Approximate values: calculated results with some random noise added.

The approximate hybrid DFT (HSE06) data give the Eb for neutral pair from neutral constituents (positive means attraction) for the Ti_Hf–Al_Hf center in o-HfO₂ (Pca2₁) as 0.6 eV.
Q: What is the approximate DFT (r2SCAN) segregation energy from bulk Ge for Na_i at the Ge/Si(001) heterointerface (impurity sheet density 1.69×10¹⁴ cm⁻²)? A: -0.1 eV.
Approximate r2SCAN (Ansatz, on VASP's structure) | the a-Ti₀.₅₀Si₀.₅₀/Si contact with Si-site P in the film (wide sample #7, site #23, neighbors 7 × Ti, 2 × Si) | E_seg relative to the bulk | -0.83 eV
With approximate hybrid DFT (HSE06), the Em along [1 0 0] for Ti-vacancy-assisted migration of Ti-site W in anatase TiO₂ (2- charge state) is about 3.2 eV.
The short answer is that the approximate DFT (r2SCAN) energy with respect to the main interfacial site when substituting for indium in the fourth atomic layer of In₀.₅Ga₀.₅P for Mn_Al, Mn_Ga or Mn_In at the In₀.₅Al₀.₅P/In₀.₅Ga₀.₅P(001) interface (impurity sheet density 1.55×10¹⁴ cm⁻²) is about 0.1 eV.
Q: What is the approximate hybrid DFT (HSE06) metastable E(5+/4+) - E_VBM for N on O's site next to a vacancy of O in rutile SnO2 (P42/mnm)? A: 0.35 eV.
Q: What is the approximate DFT (r2SCAN) segregation energy per defect for a Ru (213̄0) grain boundary with co-segregated O (interstitial position 1) and C (interstitial position 2)? A: -1.5 eV.
